Rough figures, taken from calculations and perturbed at random

When Y in place of one Al atom beside C at an O site in sapphire (Al2O3) is calculated with approximate HSE06 (remark: C_O–Y_Al(-2) has rearranged away from the named sites), the energy lowering upon pairing, C_O(-2) + Y_Al(0) → C_O–Y_Al(-2) is 0.6 eV. When Sn on the In site beside O replacing a P atom in zinc-blende InP is calculated with approximate HSE06, the binding energy for E_F pinned at the conduction band's bottom is 1.19 eV. When a H_i interstitial beside a vacant Ga site in β-Ga2O3 is calculated with approximate HSE06 (remark: v_Ga–H_i can rearrange into a lower defect; the host may rearrange around v_Ga(-2); v_Ga can rearrange into a lower defect), the fixed-charge binding energy (q = -1) is 2.63 eV. We ran approximate HSE06 on the nearest-neighbour configuration of a single N interstitial and O at a site normally held by N in wurtzite GaN and found that its binding energy of the complex formed via O_N(+1) + N_i(-1) → O_N–N_i(0) is 1.03 eV. When a complex of As substituting for Si and the Si vacancy at nearest-neighbour separation in low quartz (SiO2) is calculated with approximate HSE06, the binding energy for all-neutral constituents is 3.11 eV. When the C-on-As substitution directly beside the C-on-As substitution in zinc-blende GaAs (space group F-43m) is calculated with approximate HSE06, the binding energy for all-neutral constituents is -0.52 eV. When N on O's site next to Nb on Zr's site in monoclinic ZrO2 (space group P21/c) is calculated with approximate HSE06, the binding energy, neutral complex from neutral partners is 2.55 eV. We ran approximate HSE06 on a complex of substitutional lanthanum on the hafnium sublattice and tantalum at a hafnium site in o-HfO2 (space group Pca21) and found that its defect-pair binding energy for La_Hf(-1) + Ta_Hf(+1) → La_Hf–Ta_Hf(0) is 0.77 eV.